Rough figures, taken from calculations and perturbed at random.

The short answer is that the approximate DFT-HSE06 binding energy (positive if they attract) (Fermi level at the conduction band's bottom) for S on O's site next to interstitial H in alpha-quartz SiO2 (P3221) is about 0.19 eV.
We consider the Cd–H complex (Cd(Ga)–H(i)) in gallium(III) nitride, for which the approximate DFT-HSE06 binding energy (positive if they attract) (Cd_Ga(-1) + H_i(+1) → Cd_Ga–H_i(0)) is 1.07 eV.
Using approximate PBE0, we find that the binding energy (positive if they attract) (Ti_Hf(-1) + H_i(-1) → Ti_Hf–H_i(-2)) for Ti on Hf's site next to interstitial H in HfZrO4 (Pc, an ordered alloy) is about 0.6 eV.
Approximate DFT-HSE06 | the Mg–Ti complex (Mg(Hf)–Ti(Hf)) in HZO (Pc, an ordered alloy) | binding energy (positive if they attract) (Mg_Hf(-2) + Ti_Hf(-2) → Mg_Hf–Ti_Hf(-4)) | -0.22 eV
Here the binding energy (positive if they attract) (Be_B(0) + v_N(+1) + h⁺ → Be_B–v_N(+2)) for the Be–vacancy complex (Be(B)–Va(N)) in h-boron nitride is given by approximate DFT-HSE06 as about 2.59 eV.
